Formula & Theory & Interface energy [J/m²] \\
\hline
ZnO(000$\bar{1}$)/MgIr$_{2}$ interface & ML-DFT-r2SCAN & -0.55 \\
3C-SiC(100)/MgCu$_{2}$ interface & ML-DFT-r2SCAN & 1.82 \\
β-Ga$_{2}$O$_{3}$(001)/LaRu$_{2}$ interface & ML-DFT-r2SCAN & -2.61 \\
CaSi on BAs(001) & ML-DFT-r2SCAN & -0.25 \\
GaN(000$\bar{1}$)/CoZn$_{13}$ interface & ML-DFT-r2SCAN & 1.25 \\
Ti2In5 on ZnS(110) & ML-DFT-r2SCAN & 0.56 \\
6H-SiC(000$\bar{1}$)/PdGe interface & ML-DFT-r2SCAN & 1.61 \\
Nb2Se on In2AsP(110) & ML-DFT-r2SCAN & 0.38 \\
HfGe2 on 6H-SiC(000-1) & ML-DFT-r2SCAN & 1.45 \\
O-terminated diamond(100)/YNi interface & ML-DFT-r2SCAN & -6.19 \\
InGaAs$_{2}$(001)/RhIn interface & ML-DFT-r2SCAN & 0.83 \\
TiSe on AlN(10-10) & ML-DFT-r2SCAN & 1.89 \\
SiGe(100)/NbN interface & ML-DFT-r2SCAN & 0.62 \\
β-Ga$_{2}$O$_{3}$(010)/TaRu interface & ML-DFT-r2SCAN & 0.30 \\
c-BN(001)/Ni$_{3}$Si interface & ML-DFT-r2SCAN & 4.11 \\
3C-SiC(100)/InBi interface & ML-DFT-r2SCAN & 1.73 \\